Estimates, from a fitted model

# ML-estimated band gap [eV]; ML-estimated bulk modulus K [GPa]; ML-estimated total thermal conductivity [W/(cm K)]
Zn3Tl2S4, 2.50, 39.8, 0.0122
Sm0.92La0.08N, 1.37, 152, 0.0308
Ge0.97O2Si0.03 (P3121), 5.43, 45.1, 0.083
ScCuSnSe3, 0.86, 51, 0.0108
MoSBr4, 1.79, 10.4, 0.0118
Sc(CuTe)3, 0.22, 53, 0.0139
SnAg2SiSe4, 1.62, 37.8, 0.00333
AlFeO5Sr2 (P21/m), 2.34, 125, 0.0471